# A fitted model's guesses (not calculations)

MgZnOS (space group R3m, #160), Vac_Mg center, under the most favorable growth conditions for the defect / ML-r²SCAN with HSE06 band edges (remark: further charges may be stable) / defect formation energy of the +2 charge state for E_F at the valence band edge: 2.45 eV